Properties predicted by machine learning for known or invented materials:

Calculations on BaGdAgSe<sub>3</sub> [Cmcm] with ML-r2SCAN+rVV10 (remark: without LO-TO splitting) yield a highest phonon wavenumber at q = 0 (without LO–TO splitting) of 179 1/cm.